Estimates for ideal, clean interfaces

CuTe(001) on top of Ag2GeS3(010) | ML-predicted r²SCAN+rVV10 (remark: this method failed a lab check: work of separation) | ideal work of separation: 0.33 J m⁻²
I41md TaP(001) on I4/mmm Pt2Si(112) | ML-predicted r²SCAN+rVV10 | ideal work of separation: 4.27 J m⁻²
Na(100) on top of LuS(100) | ML-predicted r²SCAN+rVV10 | ideal work of separation: 0.42 J m⁻²
LuS(100) on top of Hf3Ge(100) | ML-predicted r²SCAN+rVV10 | ideal work of separation: 2.47 J m⁻²